In0.125Al0.1875Ga0.6875As/Al0.125Ga0.875As0.75P0.25 on InP(001)
functional: ML-HSE06+SOC
remark: this method failed a lab check
valence band lineup (In₀.₁₂₅Al₀.₁₈₇₅Ga₀.₆₈₇₅As measured from Al₀.₁₂₅Ga₀.₈₇₅As₀.₇₅P₀.₂₅): 0.0 eV

manganese zirconium selenide MnZrSe₃ (No. 12)
functional: ML-r²SCAN
K0: 45 GPa

Y₈W₈Se₁₆SO₇ (No. 6)
functional: ML-HSE06
predicted bandgap: 1.5 eV

Na2Co(ClO4)2·2H2O (P21/c)
functional: ML-r2SCAN+U
G: 17 GPa

Ni₂B (dinickel boride) (No. 70), neutral B vacancy, under boron-rich conditions
functional: ML-r²SCAN
defect formation enthalpy ΔHf: 1.3 eV

amorphous Si-O-N (29 at.% O and 12 at.% N, balance Si, ρ = 2.745 g/cm³)
functional: ML-r2SCAN+rVV10
remark: a learned potential made the glass
ΔE_form: -1.0 eV/atom

single-layer PdSe₂ contacted by In(001)
functional: ML-r2SCAN+rVV10
unrelaxed work of adhesion: 0.7 J/m2

(112̄0)-oriented intermetallic ZrRu₂Cr₉ surface (No. 166)
functional: ML-r²SCAN
surface energy γ: 2.4 J/m2

fcc Pt(100)/tetragonal Zr₃GeO₈(101) interface
functional: ML-r2SCAN+rVV10 with HSE06 band edges
remark: this method failed a lab check
Ec − EF at the interface: 2.8 eV

hexagonal InN(0001)A with an InSe(0001) (P6̄m2) overlayer
functional: ML-r2SCAN+rVV10
remark: this method failed a lab check
ideal work of separation (W_sep): 0.9 J/m2

amorphous Se-Ge-Ga (25 at.% Ge and 7 at.% Ga, balance Se)
functional: an ML model of a learned potential
ρ: 4.0 g/cc

In2Cr3O8 (C2/m), (31-1) surface
functional: ML-r²SCAN
electron work function: 5.2 eV

amorphous Te-O-Si-S (30 at.% O, 22 at.% Si and 10 at.% S, balance Te)
functional: ML-r2SCAN+D3
remark: a learned potential made the glass
predicted band gap excluding tail states: 1.6 eV

In₂TeS₂ (No. 109)
functional: ML-r2SCAN, quasi-harmonic to first order
r²SCAN orientation-averaged coefficient of linear thermal expansion at room temperature: 9 ×10⁻⁶ K⁻¹

barium cerium thorium phosphide Ba₂CeThP₄ (No. 10)
functional: ML-r2SCAN+rVV10
predicted bandgap: 0.5 eV

tantalum vanadium cobalt silicide TaVCo₂Si₂ (No. 31), neutral Ta vacancy, under tantalum-rich conditions
functional: ML-r²SCAN
defect formation enthalpy ΔHf: 4.3 eV